# Machine-learning estimates for real and hypothetical materials

ML-r²SCAN+rVV10 with HSE06 band edges run on IrF3(10-14) deposited on Ca2AsI(10-14) finished: valence band offset ΔEv (positive if lower in Ca2AsI) = -0.50 eV
ML-r²SCAN+rVV10 run on 1L-h-BN/TiS2 interface finished: unrelaxed work of separation W_sep = 0.27 J/m2
ML-r²SCAN+rVV10 run on RhPtSb(110) [F-43m] covered by As2Se3(010) (remark: this method failed a lab check) finished: work per unit area to separate the interface into two free surfaces = 1.05 J/m2
ML-r²SCAN with HSE06 band edges run on K2Si(H2P2O7)2·2H2O (P-1, no. 2), hydrogen vacancy, growth conditions most conducive to defect formation (remark: further charges may be stable) finished: midgap formation energy = 0.04 eV
ML-r²SCAN+rVV10 run on HfSiO4(100) covered by Fe3O4(100) (remark: this method failed a lab check) finished: work per unit area to separate the interface into two free surfaces = 1.34 J/m2
ML-r²SCAN+rVV10 run on Na4VO4(OH) (Pnma) finished: estimated bandgap = 4.27 eV
ML-r²SCAN+rVV10 run on CsMnScSe3 (Cmcm) finished: hole mass = 2.39 m0
ML-r²SCAN run on LaPdF6 (Fm-3m, no. 225) (remark: without LO-TO splitting) finished: ω_max(Γ) = 567 cm⁻¹
ML-r²SCAN with HSE06's shift run on amorphous Y-Se-Te (33 at.% Se and 31 at.% Te, balance Y) (remark: a learned potential made the glass; this method failed a lab check) finished: estimated optical gap E_opt from Tauc extrapolation = 1.78 eV
ML-r²SCAN+rVV10 and HSE06 run on Dy(OH)2Cl (P1, no. 1) finished: static εr = 9.5
ML-r²SCAN run on Gd4O5 (I4cm, no. 108) finished: formation energy = -3.40 eV atom⁻¹
an ML model of a learned potential run on amorphous Se-Te-Sb (27 at.% Te and 11 at.% Sb, balance Se) finished: mass density (ρ) = 4.98 g cm⁻³